Estimates, from a fitted model

Columns: ML-estimated C_12 [GPa]; ML-estimated bulk modulus [GPa]; ML-estimated thermal expansion coefficient [10⁻⁶ K⁻¹]; ML-estimated fusion temperature [K]
Zn2FeAsO6, 95, 121, 7.4, 1363
CrPt2, 164, 233, 9.8, 2018
N2Sr3, 42.5, 61, 15.6, 1527
Ca3MgNb2O9, 98, 144, 10.1, 2157
Hf0.78Y0.22O1.909, 112, 181, 7.6, 2594
Nb3.87Ge0.13 [Pm-3n], 136, 186, 7.8, 2388
BaHfGa4Ge4O17, 77, 101, 4.4, 1643
Ag0.98Pt0.02, 93, 107, 18.8, 1243
Nb0.33Mo0.67, 176, 248, 5.3, 2577
Mo3Sb5.36Te1.64 [Im-3m], 74, 110, 10.7, 1519
Ca3Tm4Mo2O15, 82, 125, 10.7, 1934
Nb0.23Mo0.77, 151, 243, 5.8, 2614
ordered K0.5Rb0.5Br [Fm-3m], 5.9, 14.3, 38.4, 926
Mn3Ga2(SiS4)3, 31.1, 47.9, 9.7, 1259
Al2In2Ga3As7, 49.1, 70, 6.1, 1312
YbP3, 32.4, 78, 10.5, 1390